{"compound": "La₂Pd₃PtAs₄", "space_group": "P4̄m2", "method": "ML-r2SCAN", "ε_2 at 1 eV excluding the intraband (Drude) term": 28}
{"compound": "Ac₂RhCuTe₄", "space_group": "Amm2", "method": "ML-r2SCAN", "66 component of the elastic stiffness tensor in Voigt notation [GPa]": 31}
{"compound": "Ba2(S2O5)(SO3)", "space_group": "P-1", "method": "ML-r2SCAN with spin–orbit coupling", "conduction-band spin-splitting constant α [eV Å]": 0.000}
{"compound": "Ca2Ni5P2", "space_group": "P4/mmm", "method": "ML-r2SCAN", "mean imaginary dielectric constant ε₂ due to interband transitions at wavelengths of 800 to 2500 nm": 38}
{"compound": "NaCuInF₆", "space_group": "C2/c", "method": "ML-r2SCAN", "highest phonon frequency ω_max [cm⁻¹]": 551}
{"compound": "RbPd₂Se₃", "space_group": "R3̄m", "method": "ML-r2SCAN", "hole effective mass along the c axis [m_0]": 3}
{"compound": "MgAu2S2", "space_group": "C222", "method": "ML-r2SCAN+rVV10 shifted to the HSE06 gap", "estimated E_onset − E_g [eV]": 0.27}
{"compound": "melt-quenched amorphous Si₂₃.₂Al₉Zr₅.₂O₄₆.₉N₁₅.₆", "method": "ML-r2SCAN+rVV10", "remark": "a learned potential made the glass", "mean coordination of the cations": 4.3}